compound & space group & system & theory & antisite pair formation energy (nearby sites) [eV] \\
\hline
tetragonal Pb3Si & P-4m2 & Si/Pb site exchange, charge: 0 & ML-r²SCAN & 0.11 \\
orthorhombic Y3Ti3Rh2 & Pmma & Rh/Ti site exchange, charge: 0 & ML-r²SCAN & 1.13 \\
orthorhombic Nb4MoRh5 & Pmmm & Mo/Nb site exchange, charge: 0 & ML-r²SCAN & -0.23 \\
monoclinic LaAg3Ga3 & P21/m & Ag/Ga site exchange, charge: 0 & ML-r²SCAN & 0.03 \\
AuP2 & Fm-3m & Au and P on each other's sites, charge: 0 & ML-r²SCAN & 1.10 \\
Nb3Si & Pm-3n & Si and Nb on each other's sites, charge: 0 & ML-r²SCAN & 0.77 \\
monoclinic LiZn2AlS4 & P21/m & Zn/Li site exchange, charge: 0 & ML-r²SCAN & 0.42 \\
orthorhombic InSbTe3 & Pnma & In/Sb site exchange, charge: 0 & ML-r2SCAN+rVV10 & 0.70 \\
orthorhombic Bi2TiO5 & Cmcm & Bi/Ti site exchange, charge: 0 & ML-r²SCAN & 1.33 \\
η-carbide-type Ti3Cu3O & - & Cu/Ti site exchange, charge: 0 & ML-r²SCAN & 1.42 \\
Ti5Pt4Au & P4/mmm & Au and Ti on each other's sites, charge: 0 & ML-r²SCAN & 0.97 \\
monoclinic Si2V7O6 & C2/m & Si/V site exchange, charge: 0 & ML-r²SCAN & 3.03 \\
orthorhombic MnCu2Te2 & Pnma & Cu/Mn site exchange, charge: 0 & ML-r2SCAN+rVV10 & 0.44 \\
cubic GdInF6 & Fm-3m & Gd/In site exchange, charge: 0 & ML-r2SCAN+rVV10 & 1.38 \\
orthorhombic NaPd3Ge2 & Imma & Na/Ge site exchange, charge: 0 & ML-r²SCAN & 1.53 \\
rhombohedral SrCu2Be & R-3m & Sr/Cu site exchange, charge: 0 & ML-r²SCAN & 3.25 \\
Ba2FeNi2N2 & Cmce & Ba and Fe on each other's sites, charge: 0 & ML-r²SCAN & 4.31 \\
orthorhombic K2PdS2 & Immm & S/K site exchange, charge: 0 & ML-r²SCAN & 4.36 \\
padmaite (PdBiSe) & - & Bi/Se site exchange, charge: 0 & ML-r²SCAN & 0.96 \\
Zn2GeO4 & Pnma & Ge and Zn on each other's sites, charge: 0 & ML-r²SCAN & 2.30 \\
double perovskite calcium orthotellurate & - & Ca/Te site exchange, charge: 0 & ML-r²SCAN & 5.81 \\
orthorhombic ErHfZnSi2 & Cmcm & Si/Hf site exchange, charge: 0 & ML-r²SCAN & 4.03 \\
triclinic Y4NiCr3O12 & P-1 & Cr/Y site exchange, charge: 0 & ML-r²SCAN & 2.80 \\
tetragonal Ag2CdGeSe4 & I-42m & Se/Ag site exchange, charge: 0 & ML-r2SCAN+rVV10 & 1.98 \\